Estimates for ideal, clean interfaces

Compound  Method  Remark  Work of separation [J/m^2]
P4/mmm NbIr(101) on Fddd RuGa2(010)  ML-r²SCAN+rVV10  this method failed a lab check: work of separation  3.8
Co₂Si(100)/Mo₅Ge₃(100) stack  ML-r²SCAN+rVV10  -  4
I4/mcm Cr5B3(101) on P-4m2 AlGaAs2(001) [zincblende (100)]  ML-r²SCAN+rVV10  this method failed a lab check: work of separation  3.1
P21/c Pd7Se2(001) on Pm-3n W(100)  ML-r²SCAN+rVV10  -  4.4
Al(110)/K₂PdCl₆(110) stack  ML-r²SCAN+rVV10  this method failed a lab check: work of separation  1.4
P6/mmm LaGa2(10-11) on R-3m PtCoO2(01-12)  ML-r²SCAN+rVV10  -  2.2
Fm-3m Cu(111) on C2/m In2Ge2O7(010)  ML-r²SCAN+rVV10  this method failed a lab check: work of separation  1.5
Sn(100)/Ti₂C(100) stack  ML-r²SCAN+rVV10  -  2.5